Cd4GaCo3N4O4 in Pca21 by ML-r2SCAN => bulk modulus 127 GPa